Rough figures, taken from calculations and perturbed at random

Formula & Space group & Case & Method & Thermodynamic 0/-1 level above the valence band [eV] \\
\hline
HfO2 & Pca21 & Ti_Hf substitutional defect adjacent to a single Si atom replacing Hf & approximate HSE06 & 3.65 \\